All results below come from a machine-learned surrogate that estimates what the named method would give; none is a calculation or measurement. Some random noise has been added.

According to estimated HSE06, the pair binding energy (neutral charge states, negative if unbound) for the 1NN complex of a single Sr atom replacing Sn with interstitial Al in litharge-type SnO equals 0.85 eV.
In the estimated HSE06 description of a complex of Br on the Si sublattice and the Cr interstitial at nearest-neighbour separation in SiGe, ordered as zinc blende (the real alloy is random), the neutral complex binding energy is 1.59 eV.
In the estimated r2SCAN description of the B interstitial placed at the Ir-on-Si(111) interface (remark: an idealized interface), the dopant segregation energy (positive if the dopant prefers the semiconductor interior to every interface site) is about -3.7 eV.
Using estimated HSE06, we find that the pair dissociation energy (energy needed to split the neutral pair into isolated neutral defects) for the Be_Si substitutional defect directly beside the Fe_Si substitutional defect in Si (Fd-3m) is 0.7 eV.
Estimated HSE06 | a single Pd interstitial attached to the Se2V complex in silicon (remark: all defects neutral) | binding energy of the added interstitial | 2.64 eV
The estimated r2SCAN number for the relaxed work of separation of Bi(0001) on A-type sesquioxide-type La2O3(0001) with 1.0e15 atoms/cm² of H trapped beneath the film (remark: not checked against measurements) is about 0.1 J/m².
Based on estimated r2SCAN, the energy of segregation (dopant at the optimal interface site minus dopant in the semiconductor) for an interface between Nb and SiGe(110) containing the Se_Si substitutional defect (remark: an idealized interface) is estimated at about -2.5 eV.
